Machine-learning estimates, not calculations

{"formula": "monoclinic HfO2", "sg": "P21/c", "case": "interstitial F next to interstitial N", "xc": "surrogate HSE", "complex binding energy ((F(i)-N(i)) (q = -2) formed from F(i) (q = -1) + N(i) (q = -1), isolated defects minus complex) [eV]": 0.18}
{"formula": "GaN", "case": "Ag–Mn complex (Ag(Ga)–Mn(Ga))", "xc": "ML-estimated HSE", "complex binding energy ((Ag(Ga)-Mn(Ga)) (q = -2) formed from Ag(Ga) (q = -2) + Mn(Ga) (q = 0), isolated defects minus complex) [eV]": 0.35}